Surrogate-model predictions for materials that may not exist.

[ML-HSE06 hybrid DFT] MoSrO₄ (P2₁/c, #14), hydrogen interstitial (remark: further charges may be stable): charge-state transition level (-/0) referenced to the VBM = 5.01 eV
[ML-r²SCAN+rVV10] (301̄) Ir₂RuO₇ surface (C2/c, #15): γ_surf = 1.70 J m-2